Surrogate-model predictions for known or invented materials (not first-principles results):

an ML model of the study of a defect (r2SCAN+rVV10, against HSE06's band edges) run on YSnI₅ [C2/m], C-for-Sn substitution (remark: further charges may be stable) finished: defect's formation energy in mid-gap, under the growth that favours it = 3.09 eV
an ML model of the study of a defect (r2SCAN, against HSE06's band edges, with one trapped carrier's self-interaction removed) run on wolframite-type InNbO₄, Cu at an interstitial site (remark: further charges may be stable) finished: defect's formation energy in mid-gap, under the growth that favours it = 1.38 eV